ML estimates for real and hypothetical materials (not simulated directly):

With ML-r2SCAN meta-GGA, we obtain for ZnPt2Dy2 (P4/mbm) a shear modulus μ of 34.2 GPa. Calculations on P vacancy in KBeAlAsP (Imm2) (in the growth that favours it most) with ML-r2SCAN+rVV10 with HSE06 band edges (remark: further charges may be stable) yield a defect formation energy at mid-gap of 1.65 eV.